Estimated by a model fitted to DFT

ScRh3(110) on top of Cu(100) by ML-r2SCAN+rVV10 → interfacial work of separation 3.46 J/m²
Pm-3m HfRu(100) on P4/nmm PrOI(001) by ML-r2SCAN+rVV10 (remark: this method failed a lab check: work of separation) → interfacial work of separation 0.68 J/m²
CuAlSe2(110) on top of CrSi2(10-10) by ML-r2SCAN+rVV10 → interfacial work of separation 1.46 J/m²
HfGe2(001) on top of Li(100) by ML-r2SCAN+rVV10 → interfacial work of separation 1.88 J/m²
Fm-3m ThN(100) on P63/mmc C(0001) by ML-r2SCAN+rVV10 → interfacial work of separation 1.25 J/m²
Fm-3m Rh(111) on Ia-3 Sc2O3(100) by ML-r2SCAN+rVV10 (remark: this method failed a lab check: work of separation) → interfacial work of separation 1.53 J/m²
Cu3Al(001) on top of NiSi(001) by ML-r2SCAN+rVV10 → interfacial work of separation 2.87 J/m²
P-62m Pd2Si(0001) on P63/mmc Tc(0001) by ML-r2SCAN+rVV10 → interfacial work of separation 3.88 J/m²
Pm-3m TmAu(111) on Fm-3m NbN(100) by ML-r2SCAN+rVV10 → interfacial work of separation 2.02 J/m²
Cu3Sn(100) on top of YIr2(111) by ML-r2SCAN+rVV10 → interfacial work of separation 3.28 J/m²
Yb(111) on top of Ru(0001) by ML-r2SCAN+rVV10 → interfacial work of separation 3.27 J/m²
Ba2Nb5O9(001) on top of V8N(100) by ML-r2SCAN+rVV10 → interfacial work of separation 2.7 J/m²
R-3m LiPb(10-11) on C2/c SrSiO3(11-1) by ML-r2SCAN+rVV10 (remark: this method failed a lab check: work of separation) → interfacial work of separation 0.87 J/m²
Ag(111) on top of cubic CdSe(111)A by ML-r2SCAN+rVV10 (remark: this method failed a lab check: work of separation) → interfacial work of separation 0.85 J/m²
NbO(100) on top of WC(10-10) by ML-r2SCAN+rVV10 → interfacial work of separation 6.51 J/m²
LaRh(010) on top of Ba2NF(10-14) by ML-r2SCAN+rVV10 (remark: this method failed a lab check: work of separation) → interfacial work of separation 1.32 J/m²